Estimated by a model fitted to DFT

monoclinic ZrO2, Sn_Zr-Y_Zr pair | estimated HSE06 | fixed-charge binding energy for Sn_Zr(+1) + Y_Zr(0) → Sn_Zr–Y_Zr(+1) 0.33 eV
monoclinic HfO2 (space group P21/c), C substituting for Hf next to In on the Hf sublattice | surrogate HSE06 | pair binding energy at total charge -5 -0.42 eV
4H-SiC (space group P63mc), nearest-neighbour pair of N occupying one C site and an interstitial Cu atom | surrogate HSE06 | association energy for N_C(+1) + Cu_i(+1) → N_C–Cu_i(+2) -0.45 eV
wurtzite GaN (space group P63mc), Ni interstitial beside Zr at a Ga site | estimated HSE06 | energy gain upon Zr_Ga(+1) + Ni_i(0) → Zr_Ga–Ni_i(+1) 0.18 eV